Surrogate-model predictions for materials that may not exist

Calculations on the Co_Se defect in C₇H₅NSSe (P2₁/c, #14) with ML-DD-RSH-CAM (remark: further charges may be stable) yield a transition level ε(0/−) measured from the VBM of 2.8 eV. Calculations on the N_O defect in O₇Pa₂Ra₂ (Imma, #74) with ML-r2SCAN with HSE06 band edges (remark: further charges may be stable) yield a transition level ε(0/−) measured from the VBM of 1.6 eV. With ML-r2SCAN with HSE06 band edges, we obtain for the Y_Ce defect in CeO₈Ti₃ (P1, #1) (remark: further charges may be stable) a transition level ε(0/−) measured from the VBM of 0.8 eV. Calculations on Si vacancy in Si7O4N2 (P21) with ML-HSE (remark: further charges may be stable) yield a transition level ε(0/−) measured from the VBM of 0.8 eV. Calculations on the Bᵢ defect in CaBPO₅ (calcium borophosphate) (P2₁/m, #11) with ML-HSE (remark: further charges may be stable) yield a transition level ε(0/−) measured from the VBM of 4.8 eV. Calculations on the V_Mn defect in MnN₂₄Si₁₇ (Pm, #6) with ML-r2SCAN with HSE06 band edges (remark: further charges may be stable) yield a transition level ε(0/−) measured from the VBM of 1.4 eV. With ML-HSE, we obtain for Ca vacancy in Ca2B6O11 (P21/c) (remark: further charges may be stable) a transition level ε(0/−) measured from the VBM of 1.1 eV. Calculations on interstitial H in ZnTiO3 (R-3) with ML-DD-RSH-CAM (remark: further charges may be stable) yield a transition level ε(0/−) measured from the VBM of 5.1 eV. Calculations on the N_Cu defect in AuCuGeSe₃ (Cc, #9) with ML-r2SCAN+rVV10 with HSE06 band edges (remark: further charges may be stable) yield a transition level ε(0/−) measured from the VBM of 0.6 eV. Calculations on the In_Si defect in AgInSiTe₄ (I4̄, #82) with ML-DD-RSH-CAM (remark: further charges may be stable) yield a transition level ε(0/−) measured from the VBM of 0.1 eV. Calculations on the N_O defect in ordered Mg₀.₅Zn₀.₅O (R3̄m, #166) with ML-HSE (remark: further charges may be stable) yield a transition level ε(0/−) measured from the VBM of 1.7 eV. With ML-r2SCAN+rVV10 with HSE06 band edges, we obtain for the N_P defect in ordered Ca₃SbAs₀.₅P₀.₅ (P2₁/c, #14) (remark: further charges may be stable) a transition level ε(0/−) measured from the VBM of 1.8 eV. With ML-DD-RSH-CAM, we obtain for the V_F defect in NaAuF₄ (sodium tetrafluoroaurate) (C2/c, #15) (remark: further charges may be stable) a transition level ε(0/−) measured from the VBM of 6.8 eV. With ML-r2SCAN with HSE06 band edges, we obtain for the V_H defect in C₁₀H₁₁BrO₂ (P2₁, #4) (remark: further charges may be stable) a transition level ε(0/−) measured from the VBM of 2.8 eV. Calculations on the V_Ag defect in Ag₂CdSnTe₄ (I4̄2m, #121) with ML-HSE (remark: further charges may be stable) yield a transition level ε(0/−) measured from the VBM of 0.0 eV. Calculations on Cu on P's site in Li3P7 (P212121) with ML-r2SCAN with HSE06 band edges (remark: further charges may be stable) yield a transition level ε(0/−) measured from the VBM of 1.0 eV.